Neural-network predictions (not calculations):

Task: estimate the ML-r²SCAN+rVV10 result for 1L phosphorene contacted by Cu(110).
Answer: unrelaxed work of separation 1.7 J/m²